However they are worded, all statements below give machine-learned estimates of the named method's results, not calculations or measurements. Some random noise has been added.

The binding energy of the complex (positive means attraction) for neutral defects that estimated HSE06 assigns to the (In_Zn–Hf_i) defect complex in wurtzite zinc oxide is 0.9 eV.
At the estimated HSE06 level, the association energy (neutral defects, positive if bound) for the (Ti_i + B_Ti) complex in anatase TiO2 (I41/amd) is 4.3 eV.
If estimated HSE06 is used for Zr_i-Cl_i in CuAu-I ordered In0.5Ga0.5As (P-4m2, ordered arrangement of the alloy atoms), the resulting binding energy (positive if they attract) (between neutral defects) is 0.65 eV.
Using estimated HSE06, we find that the pair stabilization energy (energy saved by combining two neutral defects into a neutral complex) for Bi occupying one Se site next to an extra Zr atom on the monolayer in monolayer WSe$_{2}$ is 0.4 eV.
Next is an O substitutional on S paired with a Cr substitutional on Zn in zinc blende ZnS (F-43m), where estimated HSE06 puts the association energy for neutral defects (energy released on pairing) at 1.55 eV.
The value we adopt for the estimated HSE06 pairing energy (energy cost of separating the pair) for neutral defects of the complex formed by an O vacancy and an interstitial vanadium atom in α-stannous oxide (P4/nmm, tetragonal) is 0.6 eV.
Q: What is the estimated HSE06 pairing energy (energy released on pairing) for neutral pair from neutral constituents for the Fe_i-Mg_Zn complex in B4 ZnO? A: 0.64 eV.
